Machine-learning estimates, not calculations

At the estimated hybrid DFT (HSE06) level, a Mnᵢ-Na(Hf) pair in monoclinic hafnium oxide (remark: shallow levels aren't counted) shows a trap depth Ec − Et (3-/4-) of 0.36 eV.